Surrogate-model predictions

hexagonal gallium nitride (10-10)/tetragonal tin monoxide (001) junction
functional: ML-predicted r²SCAN+rVV10
W_sep: 0.56 J m⁻²

L12 TmIn₃(110)/orthorhombic ruthenium diantimonide (101) junction
functional: ML-predicted r²SCAN+rVV10
remark: this method failed a lab check: work of separation
W_sep: 2 J m⁻²

Sc(0001) on TiAl-ended Ti3AlN(111) (antiperovskite structure)
functional: ML-predicted r²SCAN+rVV10
remark: this method has passed no lab check, and failed one on pairs that react
W_sep: 3.38 J m⁻²

cubic ytterbium(110)/orthorhombic Cu₃Sn(100) junction
functional: ML-predicted r²SCAN+rVV10
W_sep: 2.05 J m⁻²

I4/mcm Ta2Si(112) on Fm-3m NiSi2(111)
functional: ML-predicted r²SCAN+rVV10
W_sep: 3.61 J m⁻²

cubic cobalt disilicide (111)/tetragonal InGaSb₂(100) [zincblende (110)] junction
functional: ML-predicted r²SCAN+rVV10
remark: this method failed a lab check: work of separation
W_sep: 1.36 J m⁻²

Ba(110) on TiSi2(111) (C54 structure)
functional: ML-predicted r²SCAN+rVV10
remark: this method has passed no lab check, and failed one on pairs that react
W_sep: 1.8 J m⁻²

cubic Pd₃Sn(100)/orthorhombic chromium monoboride (111) junction
functional: ML-predicted r²SCAN+rVV10
W_sep: 3.62 J m⁻²

cubic V₃Sn(110)/monoclinic niobium triselenide (001) junction
functional: ML-predicted r²SCAN+rVV10
W_sep: 3.66 J m⁻²

cubic V₃Sb(100)/Co2Si-type dinickel germanide (001) junction
functional: ML-predicted r²SCAN+rVV10
W_sep: 4.17 J m⁻²

B-ended rhenium diboride (0001)/iridium(001) interface
functional: ML-predicted r²SCAN+rVV10
remark: this method has passed no lab check, and failed one on pairs that react
W_sep: 4.45 J m⁻²

P63/mmc AuSn(10-10) on Fm-3m KF(100)
functional: ML-predicted r²SCAN+rVV10
remark: this method failed a lab check: work of separation
W_sep: 0.28 J m⁻²

P-6m2 TaN(11-20) on P63/mmc Cd(0001)
functional: ML-predicted r²SCAN+rVV10
W_sep: 1.92 J m⁻²

cubic PmPo(100)/monoclinic Ga₄GeO₈(201) junction
functional: ML-predicted r²SCAN+rVV10
remark: this method failed a lab check: work of separation
W_sep: 1.38 J m⁻²

cubic holmium monotelluride (100)/tetragonal lead titanate (210) junction
functional: ML-predicted r²SCAN+rVV10
remark: this method failed a lab check: work of separation
W_sep: 1.85 J m⁻²

orthorhombic perovskite SrNbO₃(010)/orthorhombic strontium hafnate (101) junction
functional: ML-predicted r²SCAN+rVV10
remark: this method failed a lab check: work of separation
W_sep: 2.95 J m⁻²

antifluorite diiridium phosphide (110)/B3 aluminum antimonide (110) junction
functional: ML-predicted r²SCAN+rVV10
remark: this method failed a lab check: work of separation
W_sep: 2.37 J m⁻²

I-42m Cu2HgSiTe4(110) on Pnma LaYO3(100)
functional: ML-predicted r²SCAN+rVV10
W_sep: 0.82 J m⁻²

cubic silver chloride (100)/trigonal barium zincate (01-12) junction
functional: ML-predicted r²SCAN+rVV10
W_sep: 0.87 J m⁻²

marcasite-type nickel diantimonide (101)/trigonal tellurium(10-10) junction
functional: ML-predicted r²SCAN+rVV10
remark: this method failed a lab check: work of separation
W_sep: 0.57 J m⁻²

trigonal magnesium chloride (0001)/cubic indium arsenide (100) junction
functional: ML-predicted r²SCAN+rVV10
W_sep: 0.19 J m⁻²

tetragonal TaRu(110)/oP₁₀-CrB₄(001) junction
functional: ML-predicted r²SCAN+rVV10
W_sep: 4.73 J m⁻²

CuAu(101) on LaAlO3(10−14) (rhombohedral perovskite structure)
functional: ML-predicted r²SCAN+rVV10
remark: this method failed a lab check: a work of adhesion's change between two substrates
W_sep: 1.18 J m⁻²

cubic LaPt₂(110)/orthorhombic LaRh(001) junction
functional: ML-predicted r²SCAN+rVV10
W_sep: 2.57 J m⁻²